Read every value below as a machine-learned estimate of what the stated method would give, not as a calculation or measurement. Some random noise has been added.

Note that the ML-estimated HSE06 total vacancy-dopant binding energy for a vacancy decorated with one S and three Ge on adjacent substitutional sites in Si (Fd-3m) (remark: all defects neutral) is 4.0 eV.
Using ML-estimated HSE06, we find that the binding energy (separated minus paired, all defects neutral) for the first-neighbour pair formed by Cr at a site normally held by Ge and Cr at an interstitial site in SiGe, ordered as zinc blende (the real alloy is random) is 2.44 eV.
If you need the defect-defect binding energy for Si (Fd-3m) containing F substituting for Si and a single Al atom replacing Si as nearest neighbours (remark: all defects neutral), ML-estimated HSE06 gives about 1.7 eV.
The ML-estimated HSE06 functional places the defect-pair binding energy for the 1NN complex of Ag on the Si sublattice with the Si monovacancy in SiGe (remark: all defects neutral) at 2.1 eV.
In ML-estimated HSE06, the incremental interstitial binding energy associated with the defect in silicon made by adding an interstitial Al atom to a cluster of four Sn substituted next to a vacancy (remark: all defects neutral) is about 2.62 eV.
The predicted defect-pair binding energy (all species neutral, positive for attraction) for the Pt-on-Si substitution next to substitutional Pt on the Si site in silicon, using ML-estimated HSE06, is 0.3 eV.
For the interstitial-to-cluster binding energy for Si containing the Hf_i defect attached to the SeV cluster (remark: all defects neutral), the ML-estimated HSE06 value is 3.5 eV.
Using ML-estimated HSE06, we find that the incremental interstitial binding energy for an interstitial Ta atom trapped by a dopant-vacancy complex of composition SV in silicon (remark: all defects neutral) is 3.20 eV.
Turning to the SnV cluster in silicon after capturing an extra N atom between lattice sites, the ML-estimated HSE06 incremental binding energy (separate cluster and interstitial minus the combined complex, all neutral) amounts to 3.3 eV.
Result for the O_i defect paired with the Fe-on-Ge substitution at nearest-neighbour distance in SiGe, ordered as zinc blende (the real alloy is random), ML-estimated HSE06 level, neutral-pair binding energy: about 0.58 eV.
For the Zr interstitial held at a vacancy with one Be on neighbouring lattice sites in Si (Fd-3m) (remark: all defects neutral), the ML-estimated HSE06 incremental interstitial binding energy is about 3.9 eV.
Note that the ML-estimated HSE06 trap binding energy (last interstitial only, all species neutral, positive if trapped) for the defect in silicon made by adding a single Ni interstitial to a monovacancy with two Be substituted in its first shell is 2.5 eV.
ML-estimated HSE06 puts the pairwise binding energy for the nearest-neighbour configuration of the Co_Si substitutional defect and an interstitial Fe atom in Si (remark: all defects neutral) at 1.5 eV.
At the ML-estimated HSE06 level, the interstitial trapping energy (energy before capture minus energy after, neutral charge states throughout) for Ge containing an extra Mn atom between lattice sites attached to a vacancy decorated with one Se on adjacent substitutional sites is 3.09 eV.
We consider the F_i defect added to a single Zn4V defect in Si (Fd-3m), for which the ML-estimated HSE06 trapping energy (energy released when the neutral cluster binds one more neutral interstitial) is about 3.3 eV.
ML-estimated HSE06 binding energy of the added interstitial for the Ti_i defect held at the dopant-decorated vacancy Al3V in Ge (remark: all defects neutral): about 2.43 eV.
